Estimated by a model fitted to DFT

film of bcc Ra(110) on hexagonal Ho(0001) by ML-predicted r2SCAN+rVV10 => work of separation 1.23 J/m²
P63/mmc Co(10-11) on Pnma SrZnO2(001) by ML-predicted r2SCAN+rVV10 (remark: this method failed a lab check: work of separation) => work of separation 1.77 J/m²
film of cubic SrTiO3(100) on cubic MnSe(100) by ML-predicted r2SCAN+rVV10 => work of separation 1.43 J/m²
film of cubic TiN(100) on tetragonal Cs2HgO2(101) by ML-predicted r2SCAN+rVV10 (remark: this method failed a lab check: work of separation) => work of separation 0.65 J/m²